Q: What does ML-r2SCAN+rVV10 shifted to the HSE06 gap give for Ba3SSe2 (#8)?
A: The double refraction for 589 nm light is 0.0040.

Q: What does ML-r2SCAN shifted to the HSE06 gap + spin-orbit coupling give for BiRhS9Se3 (#19)?
A: The double refraction for 589 nm light is 0.41.

Q: What does ML-r2SCAN+rVV10 shifted to the HSE06 gap give for I3IrTe6 (#167)?
A: The double refraction for 589 nm light is 0.93.

Q: What does ML-r2SCAN+U shifted to the HSE06 gap give for Ca2CrTiO6 (P21/c)?
A: The double refraction for 589 nm light is 0.29.

Task: estimate the ML-r2SCAN+rVV10 shifted to the HSE06 gap result for H18N10 (#14).
Answer: double refraction for 589 nm light 0.125

Task: estimate the ML-r2SCAN shifted to the HSE06 gap result for BiCl20Rh3Ta4 (#148).
Answer: double refraction for 589 nm light 0.244

Task: estimate the ML-r2SCAN shifted to the HSE06 gap result for Ge3Li6Mg3S6Se4Te2 (#2).
Answer: double refraction for 589 nm light 0.139

Task: estimate the ML-r2SCAN shifted to the HSE06 gap result for AlK2O2S2Sc (#1).
Answer: double refraction for 589 nm light 0.149

Task: estimate the ML-r2SCAN+rVV10 shifted to the HSE06 gap result for C4H8Cl3SbO2 (#2).
Answer: double refraction for 589 nm light 0.098

Q: What does ML-r2SCAN shifted to the HSE06 gap give for Ag4SiSe4 (P42/n)?
A: The double refraction for 589 nm light is 0.104.

Task: estimate the ML-r2SCAN+U shifted to the HSE06 gap result for CO12Sn4W (#136).
Answer: double refraction for 589 nm light 0.157

Task: estimate the ML-r2SCAN shifted to the HSE06 gap result for Fe2O8PbTl2 (#166).
Answer: double refraction for 589 nm light 0.129

Q: What does ML-r2SCAN+rVV10 shifted to the HSE06 gap give for C14H13N2O6V (P-1)?
A: The double refraction for 589 nm light is 0.46.

Task: estimate the ML-r2SCAN shifted to the HSE06 gap result for TlGd(SeO4)2 (P-3m1).
Answer: double refraction for 589 nm light 0.031

Q: What does ML-r2SCAN+rVV10 shifted to the HSE06 gap give for GePb7Se2S10 (Cmc21)?
A: The double refraction for 589 nm light is 0.229.

Q: What does ML-r2SCAN+U+rVV10 shifted to the HSE06 gap give for GeLa2Mn2O6 (#148)?
A: The double refraction for 589 nm light is 0.094.

Q: What does ML-r2SCAN+U+rVV10 shifted to the HSE06 gap give for Br8Fe2KNa (#12)?
A: The double refraction for 589 nm light is 0.044.

Q: What does ML-r2SCAN+rVV10 shifted to the HSE06 gap give for Ba3SrTe4 (Cmmm)?
A: The double refraction for 589 nm light is 0.0030.

Task: estimate the ML-r2SCAN+rVV10 shifted to the HSE06 gap result for BaGa2Te4 (P4/nbm).
Answer: double refraction for 589 nm light 0.36

Task: estimate the ML-r2SCAN shifted to the HSE06 gap result for AmBr3 (P63/m).
Answer: double refraction for 589 nm light 0.185

Task: estimate the ML-r2SCAN shifted to the HSE06 gap result for Al3Na3O16Ti3Zr2 (#157).
Answer: double refraction for 589 nm light 0.080

Task: estimate the ML-r2SCAN+rVV10 shifted to the HSE06 gap result for Ba13P22Si6Sn8 (#121).
Answer: double refraction for 589 nm light 0.200

Q: What does ML-r2SCAN+U shifted to the HSE06 gap give for MnNb2O6 (P42/mnm)?
A: The double refraction for 589 nm light is 0.137.

Q: What does ML-r2SCAN shifted to the HSE06 gap give for Gd2In3O15Pr3Sc2 (#115)?
A: The double refraction for 589 nm light is 0.0103.